| Crystal | Symmetry | Method | E_coh with spin-orbit coupling [eV/atom] |
|---|---|---|---|
| O7 Ru2 Tl2 | Fd-3m | ML-DFT (r2SCAN) | 4.2 |
| Ag1 Sr6 Zn2 | P-31m | ML-DFT (r2SCAN) | 2.0 |